ML estimates for real and hypothetical materials.

GaSb/Al₀.₀₆₂₅Ga₀.₉₃₇₅P₀.₁₂₅Sb₀.₈₇₅ heterojunction, pseudomorphic on InP(001) by ML-HSE06 + SOC (remark: this method failed a lab check) => conduction band offset ΔEc (positive if lower in GaSb) -0.02 eV
GaN/MgZnO (Mg content 12.5%) heterojunction, pseudomorphic on AlN(0001) by ML-HSE06 + SOC (remark: this method failed a lab check) => conduction band offset ΔEc (positive if lower in GaN) -0.25 eV
MgZnO (Mg content 31.25%)/In₀.₁₂₅Al₀.₅₆₂₅Ga₀.₃₁₂₅N heterojunction, pseudomorphic on GaN(101̄0) by ML-HSE06 + SOC (remark: this method failed a lab check) => conduction band offset ΔEc (positive if lower in Mg₀.₃₁₂₅Zn₀.₆₈₇₅O) 0.17 eV
In₀.₁₂₅Al₀.₈₁₂₅Ga₀.₀₆₂₅P/In₀.₃₇₅Al₀.₁₂₅Ga₀.₅As heterojunction, pseudomorphic on InAs₀.₄₃₇₅P₀.₅₆₂₅(001) by ML-HSE06 + SOC (remark: this method failed a lab check) => conduction band offset ΔEc (positive if lower in In₀.₁₂₅Al₀.₈₁₂₅Ga₀.₀₆₂₅P) -0.25 eV
In0.375Al0.625As0.875P0.125/Al0.375Ga0.625As on AlAs0.5625Sb0.4375(001) by ML-HSE06 + SOC (remark: this method failed a lab check) => conduction band offset ΔEc (positive if lower in In₀.₃₇₅Al₀.₆₂₅As₀.₈₇₅P₀.₁₂₅) -0.16 eV
Zn0.875Mg0.125S0.6875Se0.25Te0.0625/In0.125Ga0.875As0.125Sb0.875 on GaAs(110) by ML-HSE06 + SOC (remark: this method failed a lab check) => conduction band offset ΔEc (positive if lower in Zn₀.₈₇₅Mg₀.₁₂₅S₀.₆₈₇₅Se₀.₂₅Te₀.₀₆₂₅) -0.18 eV
In0.6875Al0.3125As0.8125P0.1875/InAs0.0625P0.9375 on Ge(110) by ML-HSE06 + SOC (remark: this method failed a lab check) => conduction band offset ΔEc (positive if lower in In₀.₆₈₇₅Al₀.₃₁₂₅As₀.₈₁₂₅P₀.₁₈₇₅) -0.06 eV
Ge/Si0.78125Ge0.21875 on ZnSe(001) by ML-HSE06 + SOC (remark: this method failed a lab check) => conduction band offset ΔEc (positive if lower in Ge) -0.49 eV